At the ML model of a dielectric-dependent hybrid + spin-orbit coupling level, the SrZrO3/Sr0.5Pb0.5Hf0.5Ti0.5O3 heterojunction (substrate: LaScO3(001)) (remark: this method failed a lab check) shows a valence band lineup (SrZrO3 measured from Sr0.5Pb0.5Hf0.5Ti0.5O3) of -1.4 eV.

At the ML-r2SCAN+rVV10 level, C7H16N2O9 (P21212) shows an E_form of -0.7 eV atom⁻¹.

According to ML-r2SCAN, the InGaP2 (110)/Zr2Ga interface has an energy per unit interface area of -0.5 J m-2.

At the ML-r2SCAN+U level, Ti3V5Bi4O17 (P1) shows a bulk modulus K of 94 GPa.

According to ML-r2SCAN+rVV10 with HSE06 band edges, the interface between Pt (001) and TiO2-terminated BaTiO3 (001) has an electron Schottky barrier of 0.5 eV.

At the ML-HSE06 + spin-orbit coupling level, the In0.5625Al0.1875Ga0.25Sb/In0.875Al0.0625Ga0.0625Sb heterojunction (substrate: In0.8125Ga0.1875Sb(001)) (remark: this method failed a lab check) shows a valence band lineup (In0.5625Al0.1875Ga0.25Sb measured from In0.875Al0.0625Ga0.0625Sb) of 0.0 eV.

At the ML model of the study of a defect (r2SCAN, against HSE06's band edges) level, interstitial H in Li2SiSnMoS6 (P-6m2) (remark: further charges may be stable) shows an E_form (mid-gap Fermi level, growth conditions favoring the defect) of 1.2 eV.

According to ML-G0W0 with spin-orbit coupling, La2O2(O2) (C2/m, no. 12) has a predicted band gap Eg of 5.9 eV.

At the ML model of the study of a defect (r2SCAN+rVV10, against HSE06's band edges) level, H_i in Li5YS4 (P2/m, no. 10) (remark: further charges may be stable) shows an E_form (mid-gap Fermi level, growth conditions favoring the defect) of 1.6 eV.

According to ML-r2SCAN, In/Ir site exchange in SrIrIn4 (Pmma, no. 51) (charge: 0) has a close anti-site pair energy of 2.2 eV.

At the ML-r2SCAN with HSE06 band edges level, Sb on Te's site in Ag2HfTe3 (C2/m) (in the growth that favours it most) (remark: further charges may be stable) shows a defect formation energy at mid-gap of 0.6 eV.

According to ML-DD-RSH-CAM, H_i in yttrium niobate (YNbO4) (C2/c, no. 15) (remark: further charges may be stable) has a (0/+) thermodynamic transition level above the valence band edge of 4.6 eV.

According to ML-r2SCAN, Pd2HfGe (Fm-3m, no. 225) has a direction-averaged coefficient of linear thermal expansion (CLTE) at 300 K of 15 ppm/°C.

At the ML-r2SCAN level, Ti3Fe4Zn2 (P-3m1, no. 164) shows a predicted band gap Eg of 0.0 eV.

According to ML-r2SCAN, Sr2ZrReN5 (I4/mmm) has a predicted band gap Eg of 0.8 eV.

At the ML-r2SCAN+rVV10 level, BaSr15Lu3RhO22 (Im-3m, no. 229) shows an E_form of -3.1 eV atom⁻¹.